According to ML-r2SCAN+rVV10, amorphous Ge14Se81Te5 (remark: a learned potential made the glass) has a density of 4.29 g/cm³.
At the ML-r2SCAN+rVV10 level, melt-quenched amorphous HfTeS (atomic ratio Hf:Te:S = 17:34:49) (remark: a learned potential made the glass) shows a density of 5.27 g/cm³.
At the ML-r2SCAN+rVV10 level, amorphous Si65La28B7 oxide (remark: a learned potential made the glass) shows a density of 3.61 g/cm³.
According to ML-r2SCAN+rVV10, melt-quenched amorphous Si–B–Ca–O–N (25.1 at.% Si, 11.4 at.% B, 4.1 at.% Ca, 35.7 at.% O and 23.8 at.% N) (remark: a learned potential made the glass) has a density of 2.49 g/cm³.